1. LuCdAsSe (Pnma), (1 0 0) facet: ML-r2SCAN+rVV10 ionization energy 5.33 eV
2. SiGe(110) covered by Au3In: ML-r²SCAN specific interfacial energy 0.51 J m⁻²
3. SiSe2 (P3121), (10-11) facet: ML-r²SCAN ionization energy 5.97 eV
4. SrCO3(101) deposited on SnSe2(0001): ML-r2SCAN+rVV10 (remark: this method failed a lab check) ideal work of separation (W_sep) 0.27 J m⁻²
5. RbNpO4 (P-1), (1 2 2) facet: ML-r²SCAN ionization energy 5.67 eV
6. Si(001) covered by CuZn, with In segregated at the interface: ML-r2SCAN with HSE06 band edges (remark: this method failed a lab check) electron barrier height 0.55 eV
7. Sr3Zn15Ge2F40 (P1): ML-r²SCAN estimated energy gap 3.94 eV
8. HgN8F15 (P-1): ML-rev-vdW-DF2 estimated energy gap 0.52 eV
9. Zr5Al2SiN (C2/m): ML-r²SCAN Drude plasma energy ħΩ_p 2.38 eV
10. Ca5P8 (Ama2): ML-r2SCAN and r2SCAN+rVV10 ε_inf 8.6
11. In0.56Mg0.44O1.28 glass: ML-r2SCAN with HSE06's shift (remark: a learned potential made the glass; this method failed a lab check) estimated optical band gap (Tauc) 2.52 eV
12. ScV7Cu16 (C2/m): ML-PBEsol B0 172 GPa
13. BPO4 (I-4), Be-for-B substitution, growth conditions most conducive to defect formation: ML-r2SCAN with HSE06 band edges (remark: further charges may be stable) ΔHf (EF = E_VBM + Eg/2) -0.75 eV
14. IrNi7B3 (P-62m): ML-r²SCAN Drude plasma energy ħΩ_p 3.56 eV
15. Y5SnOs3O16 (P-1), (1 1 2) facet, from the bulk band edges: ML-r2SCAN+U ionization energy 5.05 eV
16. Hf2Ti3Ge4 (Pnma), (1 0 0) facet: ML-r2SCAN+rVV10 workfunction 3.88 eV